Machine-learning estimates for known or invented materials (not simulated directly):

ML-r²SCAN+rVV10 shifted to the HSE06 gap predicts that C₃₂H₁₆I₂N₈Sn [#2] has a limiting efficiency of a 0.5-micrometre-thick solar cell based on the direct absorption spectrum of 24.5 %. ML-r²SCAN+rVV10 predicts that Si4TeSb3 [Cmmm] has a DOS at E_F of 0.267 per eV per atom. ML-r²SCAN gives HfAlCo [P1] an elastic constant C44 of 80.8 GPa. ML-r²SCAN gives HgNi₂S₃ [#9] (at 300 kelvin) a frequency below which phonons contribute 50% of κ_L of 34.7 cm-1.